Machine-learning estimates, not calculations

{"compound": "Ir (001)/HfN (110) (rock salt type) interface", "method": "ML-predicted r2SCAN+rVV10", "remark": "this method has passed no lab check, and failed one on pairs that react", "work of separation [J m⁻²]": 5.27}
{"compound": "film of In (101) (I4/mmm) on HfRu (111) (Pm-3m)", "method": "ML-predicted r2SCAN+rVV10", "work of separation [J m⁻²]": 3.39}
{"compound": "film of ThOS (001) (P4/nmm) on PaOBr3 (10-1) (C2/m)", "method": "ML-predicted r2SCAN+rVV10", "work of separation [J m⁻²]": 0.32}
{"compound": "film of NiB (111) (Cmcm) on CaTe (100) (Fm-3m)", "method": "ML-predicted r2SCAN+rVV10", "remark": "this method failed a lab check: work of separation", "work of separation [J m⁻²]": 0.79}
{"compound": "film of Zr (10-11) (P63/mmc) on SbI3 (0001) (R-3)", "method": "ML-predicted r2SCAN+rVV10", "remark": "this method failed a lab check: work of separation", "work of separation [J m⁻²]": 1.96}
{"compound": "film of Ta2C (0001) (P-3m1) on TaB2 (10-11) (P6/mmm)", "method": "ML-predicted r2SCAN+rVV10", "work of separation [J m⁻²]": 4.89}
{"compound": "film of PtTe2 (0001) (P-3m1) on WTe2 (001) (Pmn21)", "method": "ML-predicted r2SCAN+rVV10", "work of separation [J m⁻²]": 0.32}
{"compound": "film of TmTl (110) (Pm-3m) on CdP2 (110) (Pna21)", "method": "ML-predicted r2SCAN+rVV10", "remark": "this method failed a lab check: work of separation", "work of separation [J m⁻²]": 1.55}